Estimates for ideal, clean interfaces

Formula, Functional, Remark, Separation work [J/m^2]
cubic Tm₂O₃(110)/tetragonal LaOF(100) stack, surrogate r2SCAN+rVV10, -, 1.45
C15 YPt₂(111)/tetragonal Sr₂TiO₄(001) stack, surrogate r2SCAN+rVV10, this method failed a lab check: work of separation, 1.53
cubic TiC(100)/orthorhombic Zn₂SnO₄(001) [spinel (100)] stack, surrogate r2SCAN+rVV10, this method failed a lab check: work of separation, 2.49
hexagonal Be(0001)/cubic Fe₄N(100) stack, surrogate r2SCAN+rVV10, -, 4.25
P-6m2 WC(10-10) on Fm-3m Li3Sb(100), surrogate r2SCAN+rVV10, this method failed a lab check: work of separation, 1.27
Fm-3m MgS(100) on P-43m Cu3NbSe4(100), surrogate r2SCAN+rVV10, -, 0.55
cubic Co₂MnGa(111)/monoclinic BiSe₂(101̄) stack, surrogate r2SCAN+rVV10, this method failed a lab check: work of separation, 2.51
tetragonal FePt(101)/orthorhombic FeP₂(010) stack, surrogate r2SCAN+rVV10, this method failed a lab check: work of separation, 3.05
tetragonal FeNi(100)/cubic LiCl(100) stack, surrogate r2SCAN+rVV10, this method failed a lab check: work of separation, 0.56
CsCl-type NdCd(100)/orthorhombic Ti₆Ge₅(010) stack, surrogate r2SCAN+rVV10, -, 2.69